Estimates for ideal, clean interfaces

surrogate r²SCAN+rVV10 gives the rhombohedral CdCl₂(0001)/tetragonal Ag₂BaGeS₄(100) interface a work of separation per unit area of 0.22 J/m^2.
surrogate r²SCAN+rVV10 predicts that TiAl(101) on RuB2(210) (ruthenium diboride structure) (remark: this method has passed no lab check, and failed one on pairs that react) has an interface separation energy of 3.95 J/m^2.
surrogate r²SCAN+rVV10 gives the monoclinic CuAl(001)/fcc Ni(100) interface a work of separation per unit area of 3.99 J/m^2.
surrogate r²SCAN+rVV10 predicts that the hexagonal Pt₂B(0001)/tetragonal Ba₃SiO₅(110) interface (remark: this method failed a lab check: work of separation) has a work of separation per unit area of 1.4 J/m^2.
surrogate r²SCAN+rVV10 predicts that Co(0001) on anti-CdI2-type Ta₂C(01−12) (remark: this method has passed no lab check, and failed one on pairs that react) has an interface separation energy of 3.96 J/m^2.
surrogate r²SCAN+rVV10 gives the cubic RuAl(111)/tetragonal PdHg(110) interface a work of separation per unit area of 2.85 J/m^2.
surrogate r²SCAN+rVV10 gives the orthorhombic Co₂Si(100)/monoclinic Nb₂O₅(111) interface (remark: this method failed a lab check: work of separation) a work of separation per unit area of 2.16 J/m^2.
surrogate r²SCAN+rVV10 predicts that the orthorhombic SrRuO₃(010)/defect chalcopyrite ZnAl₂Se₄(100) interface (remark: this method failed a lab check: work of separation) has a work of separation per unit area of 0.66 J/m^2.
surrogate r²SCAN+rVV10 gives the trigonal TiTe₂(0001)/cubic BaMoO₃(111) interface a work of separation per unit area of 1.6 J/m^2.
surrogate r²SCAN+rVV10 predicts that the orthorhombic Hf₃AlN(010)/β-Mo₂N(001) interface has a work of separation per unit area of 3.95 J/m^2.
surrogate r²SCAN+rVV10 gives the orthorhombic PtGe(001)/cubic AlP(100) interface (remark: this method failed a lab check: work of separation) a work of separation per unit area of 1.63 J/m^2.
surrogate r²SCAN+rVV10 gives Fd-3m LuIr2(111) on P6322 Ni3N(0001) a work of separation per unit area of 4.58 J/m^2.
surrogate r²SCAN+rVV10 gives Cr(110) on B-terminated aluminium diboride-type YB₂(0001) (remark: this method has passed no lab check, and failed one on pairs that react) an interface separation energy of 6.17 J/m^2.
surrogate r²SCAN+rVV10 predicts that the hexagonal NbN(10-11)/hexagonal LaZn₅(10-10) interface has a work of separation per unit area of 2.72 J/m^2.
surrogate r²SCAN+rVV10 predicts that the hexagonal ZrNi₃(10-11)/C15 ScNi₂(110) interface has a work of separation per unit area of 4.51 J/m^2.
surrogate r²SCAN+rVV10 gives the rhombohedral Bi₂Se₃(0001)/cubic Rb₂PbCl₆(111) interface a work of separation per unit area of 0.22 J/m^2.
surrogate r²SCAN+rVV10 gives the cubic ScSe(100)/cubic LuNiSb(100) interface (remark: this method failed a lab check: work of separation) a work of separation per unit area of 1.25 J/m^2.
surrogate r²SCAN+rVV10 gives the fcc Au(110)/cubic Ge(110) interface (remark: this method failed a lab check: work of separation) a work of separation per unit area of 2.03 J/m^2.
surrogate r²SCAN+rVV10 predicts that the hexagonal Zn(0001)/cubic Mg₂Ge(110) interface (remark: this method failed a lab check: work of separation) has a work of separation per unit area of 1.21 J/m^2.
surrogate r²SCAN+rVV10 gives the hexagonal Ru(0001)/body-centered tetragonal In(001) interface a work of separation per unit area of 2.95 J/m^2.
surrogate r²SCAN+rVV10 gives the tetragonal Mn₂Au(001)/tetragonal MnF₂(101) interface (remark: this method failed a lab check: work of separation) a work of separation per unit area of 1.34 J/m^2.
surrogate r²SCAN+rVV10 predicts that the orthorhombic PtGe(001)/fcc Cu(111) interface has a work of separation per unit area of 2.52 J/m^2.
surrogate r²SCAN+rVV10 predicts that the tetragonal CdGeAs₂(100)/defect chalcopyrite ZnIn₂Se₄(100) interface has a work of separation per unit area of 0.85 J/m^2.
surrogate r²SCAN+rVV10 predicts that the tetragonal CoSn₂(101)/cubic LaZn(110) interface has a work of separation per unit area of 1.98 J/m^2.